Estimates, from a fitted model

Columns: ML-estimated room-temperature thermal conductivity [W/(cm K)]; ML-estimated formation enthalpy [eV/atom]; ML-estimated melting point [K]; ML-estimated Debye temperature θ_D [K]
SrMoH4SO8 is 0.014 -1.71 780 330
BeAl1.982Fe0.018O4 (beryllium aluminum iron oxide) is 0.29 -3.41 2100 1000
Cd2Ge0.9Si0.1 is 0.040 0.01 710 220
NbCsTe2O9 is 0.017 -1.75 1300 310
CuSi2 (copper silicide) is 0.30 0.00 1100 480
NaSb2 (sodium antimonide) is 0.015 -0.26 730 180
PrNiSb3 (praseodymium nickel antimonide) is 0.11 -0.70 1300 240
Bi2Cs3Br6Cl3 is 0.0022 -1.45 880 130
YbMnTe2 is 0.017 -1.11 1500 180
In2Pd2O7 (indium palladium oxide) is 0.08 -1.11 1500 450
Pna21 NaGaS2 is 0.036 -1.17 1200 270
CuAsS2 is 0.018 -0.27 770 300
Ca0.82Mg0.18CO3 is 0.025 -2.48 1300 500
LiSmSe2 (lithium samarium selenide) is 0.019 -1.90 1600 250
W3S4I (P-1, #2) is 0.049 -0.62 1500 190
intermetallic TmRuAl0.1Bi0.9 (F-43m, #216) is 0.017 -0.57 1700 210
FeGe3 (iron germanide) is 0.069 -0.04 980 380
Ta9VO25 (tantalum vanadium oxide) is 0.027 -2.99 1800 410
BiTe3Sn is 0.0062 -0.23 820 160
RhC3N3 is 0.066 0.33 630 250
FeBa2SbO6 (Fm-3m, #225) is 0.050 -2.45 2000 460
Tl9ZnTe6 is 0.0037 -0.32 820 110
KHoW2O8 is 0.029 -2.72 1600 320
YScS3 (yttrium scandium sulfide) is 0.018 -2.28 1700 350
Ni0.6K2.4P is 0.013 -0.40 930 220
FeAs3 (iron arsenide) is 0.061 -0.21 1200 410
K2HfSe3 is 0.011 -1.55 1300 170
Ag3SbSe4 is 0.0043 -0.15 850 150
Zr0.63Ti0.37CoSb (zirconium titanium cobalt antimonide) is 0.12 -0.73 1800 400
MgSrSO is 0.039 -2.56 1800 380
K2Ni2O3 (potassium nickel oxide) is 0.039 -1.36 1300 290
CdAu4I6 (cadmium gold iodide) is 0.0041 -0.18 620 98